Estimates for ideal, clean interfaces

Compound  Method  Remark  Result
Ni(001) coating on TaC(001) (rock salt type)  ML-estimated r2SCAN+rVV10  this method has passed no lab check, and failed one on pairs that react  interfacial cleavage energy 3.45 J/m^2
TmAu(100) on Ta2Ni(110)  ML-estimated r2SCAN+rVV10  -  work of separation (WoS) 3.94 J/m^2
Pt(111) coating on LaB6(111) (calcium hexaboride type)  ML-estimated r2SCAN+rVV10  this method has passed no lab check, and failed one on pairs that react  interfacial cleavage energy 3.28 J/m^2
CdTe(110) on CdCN2(11-20)  ML-estimated r2SCAN+rVV10  -  work of separation (WoS) 0.44 J/m^2